This document contains no calculations or measurements, only machine-learned estimates of what each named method would give. Some random noise has been added.

The ML-HSE06 data give the pair binding strength (energy by which the neutral pair lies below its separate neutral constituents) for substitutional Co on the C site immediately neighbouring an interstitial Cr atom in diamond as 4.12 eV.
The short answer is that the ML-HSE06 neutral binding energy (referenced to the two isolated neutral defects, positive if pairing is favoured) for a pair of adjacent defects in cubic BN comprising an interstitial Co atom and C at an interstitial site is 5.1 eV.
In this work, the cumulative binding energy for a cluster of three Ge substituted next to a vacancy in Si (remark: all defects neutral) at the ML-HSE06 level is about 1.3 eV.
We consider a single H interstitial at the Si(001) face beneath a layer of TiAl (L10) (remark: an idealized interface), for which the ML-r2SCAN minimum segregation energy (interface minus semiconductor interior, at the most favourable site) is -1.1 eV.
Result for substitutional Zr on the Te site and substitutional C on the Mo site on neighbouring sites in monolayer MoTe2, ML-HSE06 level, binding energy (cost of moving the two defects far apart, all species neutral): about 3.4 eV.
Our ML-r2SCAN+rVV10 estimate of the relaxed work of separation for FeB-type TiB(210) covered first with an amount of Cl equivalent to 0.39 ML and then with TiN(001) (remark: this method has passed no lab check, and failed one on pairs that react) is about 1.2 J/m2.
We consider Pd(001) on BaO-ended cubic perovskite-type BaTiO3(001) with 12.6 Mn atoms per square nanometre trapped beneath the film (remark: not checked against measurements), for which the ML-r2SCAN work of separation is about 1.3 J/m2.
ML-HSE06 defect-defect binding energy for the nearest-neighbour pair of an interstitial Cu atom and the S interstitial in Ga2O3 (remark: all defects neutral): 2.0 eV.
Method: ML-HSE06; property: neutral complex binding energy; structure: the Te_As substitutional defect and the Na_B substitutional defect on neighbouring sites in zinc-blende BAs; value: 2.6 eV.
If you need the interface segregation energy (lowest-energy interface site minus semiconductor bulk site) for one Sc atom in an interstitial position where Re meets Ge(001) (remark: an idealized interface), ML-r2SCAN gives -3.0 eV.
Question: For interstitial O at the interface of Ge(110) with an overlayer of TaAl3 (relaxed from COD 4312726) (remark: an idealized interface), what is the dopant segregation energy in ML-r2SCAN? Answer: -3.5 eV.
Next is interstitial Ag at the interface of Si(110) with an overlayer of La (fcc) (remark: an idealized interface), where ML-r2SCAN puts the segregation energy (best interface site versus semiconductor bulk, negative values favour pile-up) at -1.6 eV.
The ML-r2SCAN data give the bulk-to-interface transfer energy (dopant energy at the best interface site minus that in the semiconductor) for a single Hf interstitial at the interface of Si(111) with an overlayer of Hf5Ge3 (Mn5Si3 type) (remark: an idealized interface) as -3.3 eV.
Question: For a substitutional Ga atom in the interfacial region of Ca5Ge3/SiGe(110) (remark: an idealized interface), what is the segregation energy (energy change on moving the dopant from inside the semiconductor to its most stable interface site) in ML-r2SCAN? Answer: -1.0 eV.
The ML-HSE06 number for the total binding energy (fully separated minus clustered, neutral charge states throughout) of the Mg2SV complex in Si is 6.0 eV.
In the case of a film of Sn(100) on Ta-ended ε-Fe2N-type Ta2N(0001) with Si at an areal density of 8.3 nm^-2 at the interface (remark: this method has passed no lab check, and failed one on pairs that react), the relaxed separation energy per unit area from ML-r2SCAN+rVV10 is about 1.7 J/m².
The ML-HSE06 value of the binding energy for the Sn_In substitutional defect in the first coordination shell of the F_i defect in bixbyite In2O3 (remark: all defects neutral) is 2.14 eV.
